Estimated by a model fitted to DFT

* wurtzite AlN (space group P63mc), Si on Al's site next to Zn on Al's site: ML-hybrid DFT (HSE06) (remark: shallow levels aren't counted) (+/0) charge transition level above the VBM 0.41 eV
* quartz-type germanium dioxide, As substituting for O next to Cl substituting for O (AsO–ClO): surrogate hybrid DFT (HSE06) (remark: shallow levels aren't counted) (+/0) charge transition level above the VBM 2.65 eV
* zincite (zinc oxide), Ag substituting for Zn next to F in an interstitial position (Ag<sub>Zn</sub>–F<sub>i</sub>): estimated hybrid DFT (HSE06) (remark: shallow levels aren't counted) (-/2-) charge transition level above the VBM 1.89 eV
* 4H-SiC (space group P63mc), Ag on C's site next to O on C's site: ML-estimated hybrid DFT (HSE06) (remark: shallow levels aren't counted) (0/-) charge transition level above the VBM 1.89 eV
* monoclinic HfO2 (space group P21/c), In on Hf's site next to Li on Hf's site: ML-predicted hybrid DFT (HSE06) (remark: shallow levels aren't counted) (0/-) charge transition level above the VBM 1.02 eV
* c-indium oxide, Ca substituting for In next to Zr substituting for In (CaIn–ZrIn): ML-estimated hybrid DFT (HSE06) (remark: shallow levels aren't counted) (+/0) charge transition level above the VBM 0.32 eV
* ordered Hf<sub>0.5</sub>Zr<sub>0.5</sub>O<sub>2</sub> (space group Pc), N substituting for O next to W substituting for Zr (NO–WZr), long-range-ordered alloy: ML-hybrid DFT (HSE06) (remark: shallow levels aren't counted) (3-/4-) charge transition level above the VBM 5.23 eV
* wurtzite gallium nitride (space group P6<sub>3</sub>mc), Sb substituting for Ga next to a N vacancy defect (SbGa–VN): ML-predicted hybrid DFT (HSE06) (remark: shallow levels aren't counted) (3+/2+) charge transition level above the VBM 1.58 eV
* anatase TiO2 (space group I41/amd), Fe on Ti's site next to Si on O's site: ML-estimated hybrid DFT (HSE06) (remark: shallow levels aren't counted) (6+/5+) charge transition level above the VBM 1.03 eV
* hexagonal boron nitride, Ge substituting for B next to a B vacancy defect (GeB–VB): ML-estimated hybrid DFT (HSE06) (remark: shallow levels aren't counted) (+/0) charge transition level above the VBM 1.1 eV
* β-gallium oxide, Al substituting for Ga next to Fe substituting for Ga (AlGa–FeGa): ML-predicted hybrid DFT (HSE06) (remark: shallow levels aren't counted) (+/0) charge transition level above the VBM 0.67 eV
* alpha-alumina (space group R-3c), N substituting for O next to Cr in an interstitial position (N<sub>O</sub>–Cr<sub>i</sub>): ML-hybrid DFT (HSE06) (remark: shallow levels aren't counted) (0/-) charge transition level above the VBM 6.09 eV
* monoclinic zirconia, Ag substituting for Zr next to Sc substituting for Zr (AgZr–ScZr): estimated hybrid DFT (HSE06) (remark: shallow levels aren't counted) (0/-) charge transition level above the VBM 0.92 eV
* diamond cubic Si (space group Fd-3m), Sb on Si's site next to interstitial Cr: surrogate hybrid DFT (HSE06) (remark: shallow levels aren't counted) (2+/+) charge transition level above the VBM 0.7 eV
* cubic yttrium oxide, S substituting for O next to Ti substituting for Y (SO–TiY): ML-predicted hybrid DFT (HSE06) (remark: shallow levels aren't counted) (+/0) charge transition level above the VBM 3.79 eV
* diamond-cubic germanium, substitutional S next to C in an interstitial position (S<sub>Ge</sub>–C<sub>i</sub>): ML-estimated hybrid DFT (HSE06) (remark: shallow levels aren't counted) (+/0) charge transition level above the VBM 0.01 eV